Estimates for ideal, clean interfaces

formula & functional & work of separation [J/m²] \\
\hline
tetragonal PrOCl (001)/orthorhombic Sb$_2$Se$_3$ (101) & ML-estimated r²SCAN+rVV10 & 0.2 \\